Approximate values from a learned model for materials that may not exist (not first-principles results):

[ML-r2SCAN shifted to the HSE06 gap] Al2SrGeO6 (P312): limiting efficiency of a 0.5-micrometre-thick solar cell based on the direct absorption spectrum = 0.0 %
[ML-DFT-r2SCAN] Pd3Ir2Ni9Sc9 (P4/mmm): calculated density = 7.83 g/cc